# Machine-learning estimates for possibly hypothetical materials

## intermetallic Sr6RhCu (space group #163)
ML-r2SCAN meta-GGA results
resistivity times mean free path along worst axis: 49 ×10⁻¹⁶ Ω m²